Estimates for ideal, clean interfaces

film of I4/mcm Ta$_{2}$B(101) on P6$_{3}$/mmc Pt$_{2}$Si$_{3}$(10$\bar{1}$0)
functional: ML-estimated r2SCAN+rVV10
separation work: 4.24 J/m2

film of R$\bar{3}$m KLuS$_{2}$(0001) on F$\bar{4}$3m BeS(111)B
functional: ML-estimated r2SCAN+rVV10
separation work: 0.33 J/m2

film of Fm$\bar{3}$m Co(100) on Fm$\bar{3}$m TaC(100)
functional: ML-estimated r2SCAN+rVV10
separation work: 3.06 J/m2

film of P6$_{3}$/mmc Mg(0001) on I$\bar{4}$2m V$_{3}$S(110)
functional: ML-estimated r2SCAN+rVV10
separation work: 1.82 J/m2

film of P2$_{1}$3 PdGa(100) on Pm$\bar{3}$m ScAl$_{3}$(110)
functional: ML-estimated r2SCAN+rVV10
separation work: 2.41 J/m2

film of P6$_{3}$/mmc PtSb(10$\bar{1}$0) on Fm$\bar{3}$m Ag(100)
functional: ML-estimated r2SCAN+rVV10
separation work: 1.37 J/m2

P-3m1 TiSe2(0001) on P42/nmc HgI2(001)
functional: ML-estimated r2SCAN+rVV10
remark: this method failed a lab check: work of separation
separation work: 0.23 J/m2

film of P6$_{3}$/mmc K$_{3}$P(10$\bar{1}$0) on I$\bar{4}$2m Cu$_{2}$CdGeSe$_{4}$(103)
functional: ML-estimated r2SCAN+rVV10
separation work: 0.94 J/m2